Estimates for ideal, clean interfaces

surrogate r²SCAN+rVV10 gives Pm-3m SrMg(100) on Fm-3m NaBr(100) (remark: this method failed a lab check: work of separation) an ideal work of separation of 0.4 J m-2. surrogate r²SCAN+rVV10 gives a thorium monoselenide (100) (Fm-3m)/PtCoO2(01-12) (R-3m) junction an ideal work of separation of 3.2 J m-2. surrogate r²SCAN+rVV10 gives a tin(110) (I4_1/amd)/SrTl(110) (Pm-3m) junction an ideal work of separation of 1.5 J m-2. surrogate r²SCAN+rVV10 predicts that a copper dialuminide (110) (I4/mcm)/Ta2GaC(0001) (P6_3/mmc) junction has an ideal work of separation of 4 J m-2.